Bi5Y11O24 (P1) was studied in ML-r²SCAN and HSE06, where its optical dielectric constant equals 4.07.

OSSrZn (Cmcm) was studied in ML-r2SCAN, where its optical dielectric constant equals 4.55.

Ir2Pd2Sb4Ti3 (I-42m) was studied in ML-r2SCAN, where its optical dielectric constant equals 19.1.

O9SnTe4 (C2/c) was studied in ML-r2SCAN, where its optical dielectric constant equals 4.55.

Within ML-r2SCAN, Ag2F2OSeSr2 (P4mm) is found to have an electronic contribution to the dielectric constant from r2SCAN of 4.63.

Within ML-r²SCAN and HSE06, Ge8Si15CS48 (P1) is found to have an optical dielectric constant of 4.94.

Within ML-r2SCAN, Bi7O21Se3TaV7W (P2_1/c) is found to have an optical dielectric constant of 10.5.

Within ML-r2SCAN, Cd3In2Te4 (Pmm2) is found to have an electronic contribution to the dielectric constant from r2SCAN of 11.2.

Within ML-r2SCAN, Cu2HgO2SiTe2 (C2) is found to have an electronic contribution to the dielectric constant from r2SCAN of 9.7.

Ca3Se4Sn (Cmmm) was studied in ML-HSE06, where its optical dielectric constant equals 6.58.

La2MgS4 (Fd-3m) was studied in ML-HSE06, where its optical dielectric constant equals 4.75.

Within ML-HSE06, Nd2S5SrZn (I4/mcm) is found to have an optical dielectric constant of 6.26.

Within ML-r²SCAN and HSE06, MoO6SiSn (P4_2nm) is found to have an optical dielectric constant of 4.72.

Rb2Te (P6_3/mmc) was studied in ML-r²SCAN and r²SCAN+rVV10, where its optical dielectric constant equals 4.00.

Within ML-HSE06, orthorhombic Al2Mo3O12 is found to have an optical dielectric constant of 2.93.

Li3YB2N4 (P-3m1) was studied in ML-r²SCAN and HSE06, where its optical dielectric constant equals 3.75.

AlHfO6Sb (P4_2nm) was studied in ML-r2SCAN, where its optical dielectric constant equals 3.93.

Within ML-r²SCAN and r²SCAN+rVV10, TlI3 (Pnma) is found to have an optical dielectric constant of 6.63.

Ba4Cl6O (P6_3mc) was studied in ML-r²SCAN and r²SCAN+rVV10, where its optical dielectric constant equals 2.98.

ClH2LuO2 (P-1) was studied in ML-HSE06, where its optical dielectric constant equals 3.19.

Within ML-HSE06, Ba2Co6O14Sn3 (I-42m) is found to have an optical dielectric constant of 3.94.

Cl6Na2W (P2_1/c) was studied in ML-HSE06, where its optical dielectric constant equals 3.17.

PbSi4Te4Se (R3m) was studied in ML-HSE06, where its optical dielectric constant equals 26.9.

Br4Re (C2/m) was studied in ML-HSE06, where its optical dielectric constant equals 5.28.

Within ML-HSE06, Sr2PbHfO6 (P21/c) is found to have an optical dielectric constant of 4.23.

O9Pb4Pt3 (P1) was studied in ML-r²SCAN0, where its optical dielectric constant equals 6.80.

H3K2Na (Pnnm) was studied in ML-r2SCAN, where its electronic contribution to the dielectric constant from r2SCAN equals 2.58.

Within ML-r2SCAN, Br2CdCl2NaRb (Cc) is found to have an electronic contribution to the dielectric constant from r2SCAN of 2.74.

InO6PdTa (P4_2nm) was studied in ML-r2SCAN, where its electronic contribution to the dielectric constant from r2SCAN equals 6.93.

Within ML-HSE06, on the structure from r²SCAN+U, LiO4TiV (P4_3) is found to have a high-frequency dielectric constant (HSE06) of 4.55.

Within ML-HSE06, MnO7Ra2Si2 (P-42_1m) is found to have an optical dielectric constant of 2.88.

Within ML-HSE06, AgMnO4P (P-1) is found to have an optical dielectric constant of 3.25.